Estimates for ideal, clean interfaces

With estimated r²SCAN+rVV10, we obtain for R-3m Sb(0001) on a Pm-3m FeNi3(111) substrate a W_sep of 1.78 J/m².
With estimated r²SCAN+rVV10, we obtain for P31c Ge3N4(10-10) on a Pn-3m Ag2O(110) substrate a W_sep of 1.95 J/m².
With estimated r²SCAN+rVV10, we obtain for P63/mmc V2AlC(0001) on Pnma Sr3SiO(100) (remark: this method failed a lab check: work of separation) a W_sep of 1.41 J/m².
Calculations on Zr(0001) deposited on PbWO4(101) (scheelite type) with estimated r²SCAN+rVV10 (remark: this method failed a lab check: a work of adhesion's change between two substrates) yield a W_sep of 1.96 J/m².